Estimated by a model fitted to DFT

monoclinic HfO2 (P21/c), Nb_Hf substitutional defect immediately neighbouring Te at a site normally held by O by surrogate HSE06 -> neutral complex dissociation energy 0.61 eV
molybdenite (MoS2) (P63/mmc), Ge substituting for Mo paired with substitutional N on the S sublattice by surrogate HSE06 -> complex binding energy, Ge_Mo(0) + N_S(-1) → Ge_Mo–N_S(-1) 0.22 eV
α-quartz SiO2, Fe occupying one Si site paired with the F_O substitutional defect at nearest-neighbour distance by ML-HSE06 -> fixed-charge binding energy (q = -2) -0.28 eV
3C-SiC, one Zn atom in place of a host C atom next to an extra F atom between lattice sites by ML-predicted HSE06 -> pair binding energy for a Fermi level at the valence band's top 1.32 eV
In0.5Ga0.5As, with In and Ga in alternate (001) planes (the real alloy is mostly random), complex of magnesium in place of one gallium atom and substitutional tin on the gallium sublattice by surrogate HSE06 -> pair binding energy at total charge 0 0.25 eV
wurtzite GaN, Y in place of one Ga atom next to a N_i interstitial by ML-estimated HSE06 -> binding energy of the complex formed via Y_Ga(0) + N_i(+1) → Y_Ga–N_i(+1) 0.03 eV
Hf0.5Zr0.5O2 in hafnia's polar orthorhombic form, with Hf and Zr in alternate (001) planes, Sb replacing a Hf atom beside S in place of one O atom by surrogate HSE06 -> binding energy with pair and constituents neutral 0.48 eV
diamond (C), Mg in place of one C atom paired with interstitial Co by surrogate HSE06 -> binding energy with pair and constituents neutral 5.14 eV
wurtzite ZnO, nearest-neighbor pair of a Cu interstitial and an Ag_Zn substitution by ML-HSE06 -> binding energy (positive if they attract) (between neutral defects) 2.36 eV
hafnon, HfSiO4, C on Si's site next to Zn on Hf's site by surrogate HSE06 -> binding energy (positive if they attract) (between neutral defects) 1.29 eV
cuprite (Cu2O), Te substituting for O paired with Zn replacing a Cu atom by ML-predicted HSE06 -> binding energy (attraction positive) for Te_O(0) + Zn_Cu(+1) → Te_O–Zn_Cu(+1) 0.34 eV
corundum (Al2O3), indium on the aluminum site next to substitutional zinc on the aluminum sublattice by ML-estimated HSE06 -> binding energy of the 0 complex 0.1 eV